Calculated results with some random noise added

Interstitial F next to interstitial F in α-quartz SiO2 was studied in approximate HSE06 (remark: the host may rearrange around F_i–F_i(0); F_i can rearrange into a lower defect), where its binding energy in the neutral charge state equals 1.98 eV.